According to ML-r2SCAN meta-GGA, La2Sb3Ga4Sn (P-4m2) has an elastic stiffness constant C11 of 78 GPa.

According to ML-r2SCAN meta-GGA, intermetallic Y3GaSn3 (Imm2) has an elastic stiffness constant C11 of 119 GPa.